According to ML-r2SCAN, the (0001) facet of V$_{9}$Ti$_{7}$N$_{18}$ in R-3m, No. 166 has an E$_{vac}$ − E$_{F}$ of 6.51 eV.

According to ML-r2SCAN, a (11-20)-oriented hexagonal VInP2Pb surface in P6_3/mmc has an E$_{vac}$ − E$_{F}$ of 4.29 eV.

According to ML-r2SCAN+D4, the (113) facet of SiCoTe$_{3}$Cl in P4/mmm, No. 123 has an E$_{vac}$ − E$_{F}$ of 5.30 eV.

At the ML-r2SCAN level, the (001) facet of CuSi$_{2}$ in Cmce, No. 64 shows an E$_{vac}$ − E$_{F}$ of 4.65 eV.